Estimates, from a fitted model

Table. ML-estimated band gap [eV].
Ti0.6Zr0.4Se2 [P-3m1, No. 164] | 0.23
Rb1.8TeH0.48Cl6N0.2 | 2.62
Ag2Se0.06S0.94 | 1.09
Pb0.2Sn0.8S0.81 | 1.01
SrTl2SnS4 | 2.06
Te0.85Se0.15O3 | 3.03
Y1.2Sm0.8ZnS4 | 2.63
NbAlTe5Se3O20 | 3.45
SnP2 | 0.88
Gd4BrCl3O4 | 5.64
Lu3In2Ir3O12 | 1.86
NaMgGdTe3 [Cmcm, No. 63] | 2.21
SmKSe4 | 1.63
Li2ZnSnS3.8O0.2 | 2.84
Na0.8Li0.2Zn4P3 | 1.50
B0.49In0.51As | 0.99
Te0.88Se0.12 | 0.50
BaFe4P12 | 0.25
Ga0.5In0.5As0.173Sb0.827 | 0.37
Sr0.06Pb0.94Se [Fm-3m, No. 225] | 0.32
SrBi2Ti3O10 | 3.32
NaTiAsO5 | 3.34
Gd2SnCl2O3 | 3.33
Sr3HfIN3 | 2.37